## Mg3TiI8 (space group R-3m), Li on Mg's site
an ML model of the study of a defect (r2SCAN, against HSE06's band edges) results
remark: further charges may be stable
energy of formation of the defect with the Fermi energy at the gap centre, in the growth limit that favours it: -0.10 eV

## As1 In1 Se1 Zn1 (space group R3m, rhombohedral), Na_Zn defect
an ML model of the study of a defect (r2SCAN+rVV10, against HSE06's band edges) results
remark: further charges may be stable
energy of formation of the defect with the Fermi energy at the gap centre, in the growth limit that favours it: 0.85 eV

## Er4Cd3Ag6Ge3S18 (space group P-1), S on Ge's site, in the growth that favours it most
ML-r2SCAN with HSE06 band edges results
remark: further charges may be stable
defect formation enthalpy with the Fermi energy at midgap: 2.02 eV

## Ga2O3 (space group C2/m), Ca on Ga's site
an ML model of the study of a defect (r2SCAN, against HSE06's band edges, with one trapped carrier's self-interaction removed) results
remark: further charges may be stable
energy of formation of the defect with the Fermi energy at the gap centre, in the growth limit that favours it: 1.97 eV

## ZnSiSbAs (space group Cc), Si vacancy, in the growth that favours it most
ML-r2SCAN+rVV10 with HSE06 band edges results
remark: further charges may be stable
defect formation enthalpy with the Fermi energy at midgap: 1.57 eV

## BaSiO3 (space group P212121), F on O's site
an ML model of the study of a defect (r2SCAN, against HSE06's band edges) results
remark: further charges may be stable
energy of formation of the defect with the Fermi energy at the gap centre, in the growth limit that favours it: 0.26 eV

## Sr3Ga2As4 (space group C2/c), interstitial Sr, in the growth that favours it most
ML-r2SCAN+rVV10 with HSE06 band edges results
remark: further charges may be stable
defect formation enthalpy with the Fermi energy at midgap: 3.34 eV

## B6 O18 Sr7 Zr1 (space group R-3, rhombohedral), W_Zr defect, in the growth that favours it most
ML-r2SCAN with HSE06 band edges results
remark: further charges may be stable
defect formation enthalpy with the Fermi energy at midgap: 0.57 eV